Estimates, from a fitted model

Columns: ML-estimated formation enthalpy [eV atom⁻¹]; ML-estimated Debye temperature θ_D [K]
HoN3 | -0.56, 350
V2COs | -0.43, 500
Mn₃Bi₂ | -0.03, 170
Ba₃O | -1.36, 99
Mo₁.₃₂Pt₀.₆₈ | -0.20, 370
Te₃Ge₂ | -0.12, 150
Ta₅Nb | -0.03, 250
SiTe | -0.15, 220
Co₀.₈₁Zn₀.₁₉O | -1.37, 480
AlRh₂ [Pmma] | -0.69, 380
OsAl₃ | -0.48, 440
Na₃Sn₄B₅F₂₆ | -2.81, 230
GeOs | -0.11, 280
Gd₀.₄Sm₀.₆Pt [Pnma] | -1.14, 200
Cu₂Hg₇As₈Br₆ | -0.28, 150
Dy2B5I21 | -0.51, 100
Nb₃.₃₈Si₀.₆₂ [Pm-3n] | -0.26, 350
CuH3O5P | -1.55, 430
IrPd | 0.07, 360
Mg₃(NbS₄)₂ | -1.31, 350
BaTbCo₂As₃ | -0.86, 280
HfZn₃ | -0.29, 310
CrS3 [Ama2] | -0.62, 350
La₂MoS₆ | -1.60, 270
Ce₂Al₄Pd₂O₁₁ | -2.97, 540
TbSBr | -2.30, 200
PbBr₃ | -0.78, 110
RbFeS₂O₈ | -1.77, 360
Cr7Si | -0.10, 630
Li₃In₃P₄ | -0.55, 340
NdSe₂ | -1.82, 250